Q: What does ML-r2SCAN meta-GGA give for CsAsIr (P21/m, #11)?
A: The phonon-limited resistivity at 300 K is 53 μΩ cm.

Q: What does ML-r2SCAN meta-GGA give for BaTa2 (P-3m1)?
A: The phonon-limited resistivity at 300 K is 57 μΩ cm.